Compound & Symmetry & Method & Surface energy [J/m²] \\
\hline
(1$\bar{1}$0)-oriented Te$_2$S$_4$ surface & P$\bar{1}$ & ML-r2SCAN+rVV10 & 0.19 \\